Values estimated by a neural network for real and hypothetical materials (not first-principles results).

formula	symmetry	system	method	remark	result
IrSn2Se4	Cc	-	ML-HSE06	-	predicted E_gap 0.00 eV
Be3P2	Pbca	Be on P's site	ML-r²SCAN+rVV10 with HSE06 band edges	further charges may be stable	charge-state transition level (+/0) referenced to the VBM 0.58 eV
BaLaYO4	Pnma, orthorhombic	-	ML-r2SCAN	-	average linear thermal expansivity at T = 300 K 10.7 ppm/°C
SrThS3	Pnma	-	ML-DD-r²SCANH with spin-orbit coupling	-	predicted E_gap 3.32 eV